Machine-learning estimates, not calculations

- Fm-3m Pt(100) on Pm-3m YAg(100): surrogate r2SCAN+rVV10 work of separation 5.34 J m-2